cubic VN(100)/tetragonal Si₃Ge(210) [diamond structure (310)] was studied in ML-r2SCAN+rVV10 with HSE06 band edges (remark: this method failed a lab check), where its n-type Schottky barrier equals 0.61 eV. Within ML-r2SCAN+rVV10 with HSE06 band edges, monolayer h-BN on TaC(100) (remark: this method failed a lab check) is found to have an n-type Schottky barrier of 2.00 eV. Within ML-DFT (r2SCAN), Ba₃CaSr₃ (space group P6₃/m, No. 176) is found to have a formation energy from the elements of 0.01 eV atom⁻¹. Within ML-r2SCAN+U, B₂MnO₅Sr (space group Pbca, No. 61) is found to have a hole effective mass mp* of 15.4 m_0. Within ML-DFT (r2SCAN), CuRa₂SSe₂ (space group P6₃mc, No. 186) is found to have a formation energy from the elements of -1.56 eV atom⁻¹. Within ML-DFT (r2SCAN), Ba₂Ge₃Hf₂O₁₂ (space group P2₁2₁2₁, No. 19) is found to have a me* of 0.48 m_0. Within ML-DFT (r2SCAN), the Ti₃Au/O-terminated diamond(001) metal-semiconductor junction is found to have an interface energy of -5.30 J/m². Within ML-r2SCAN+U, Ag2Ni3Mn3FePt(AsO4)2(PO4)4 (space group P1) is found to have a compression modulus of 117 GPa. Bi₂LaPd₁₀Si₂ (space group P4/mbm, No. 127) was studied in ML-DFT (r2SCAN), where its estimated E_gap equals 0.00 eV. a HfPb electrode on a-HfO₂ was studied in ML-DFT (r2SCAN) (remark: a learned potential made the glass), where its W_sep (unrelaxed) equals 1.51 J/m². Within ML-hybrid DFT (HSE06), F₆FeIn (space group R3̄, No. 148) is found to have an ε∞ of 2.33. Ba2ThTiO6 (space group P4/mmm) (at 300 K) was studied in ML-DFT (r2SCAN), where its lattice thermal conductivity without isotope scattering equals 3.6 W m⁻¹ K⁻¹. Within ML-r2SCAN with HSE06 band edges, a Cl vacancy (VCl) in ClErLa₂Te₄ (space group P4/mmm, No. 123) (remark: further charges may be stable; 4f levels left out) is found to have a (+/0) donor level above the valence band of 0.83 eV. Interstitial S in YCuS2 (space group P3m1) (in the growth that favours it most) was studied in ML-r2SCAN+rVV10 with HSE06 band edges (remark: further charges may be stable), where its defect formation energy E^f for a mid-gap Fermi level equals 1.94 eV. amorphous MgO-SiO2-B2O3 (molar ratio 49.5:40.7:9.9) was studied in ML-r2SCAN with HSE06's shift (remark: a learned potential made the glass; this method failed a lab check), where its estimated band gap energy by the Tauc method equals 6.11 eV. Within ML-DFT (r2SCAN), Hf₃N₂(111) surface (space group P4̄3m, No. 215) is found to have an E_vac − EF of 4.20 eV. Within ML-r2SCAN+U, B₂MgO₆Sr₂ (space group C2/m, No. 12) is found to have a me* of 0.62 m_0. amorphous Ge56Si28Zn16 oxide was studied in ML-r2SCAN+rVV10 (remark: a learned potential made the glass), where its Young's modulus of elasticity equals 52.8 GPa. cubic NdSe(100)/cubic GaP(110) was studied in ML-r2SCAN+rVV10 with HSE06 band edges (remark: this method failed a lab check; 4f levels left out), where its n-type Schottky barrier equals 1.28 eV. Within ML-r2SCAN+rVV10 with HSE06 band edges, trigonal TiTe₂(0001)/trigonal Ge₂Sb₂Te₅(0001) (remark: this method failed a lab check) is found to have an n-type Schottky barrier of 0.37 eV. amorphous Si₀.₄₈Sc₀.₃Sr₀.₁₄Al₀.₀₈O₁.₆₇ was studied in ML-DFT (r2SCAN) (remark: a learned potential made the glass), where its estimated bandgap energy with band tails included equals 4.39 eV. amorphous Ge₀.₄₃Se₀.₃₂Te₀.₂₅ was studied in ML-r2SCAN with HSE06's shift (remark: a learned potential made the glass; this method failed a lab check), where its estimated band gap energy by the Tauc method equals 0.69 eV. Within ML-r2SCAN with hybrid band edges, the 4H-SiC/a-Al₀.₉Ta₀.₁O₁.₆ interface (remark: a learned potential made the glass; this method failed a lab check) is found to have a conduction band discontinuity (insulator relative to the semiconductor) of 1.10 eV. A Ga antisite on the Tl site (GaTl) in GaSe₂Tl (space group C2/c, No. 15) was studied in ML-r2SCAN with HSE06 band edges (remark: further charges may be stable), where its (+/0) donor level above the valence band equals 0.51 eV.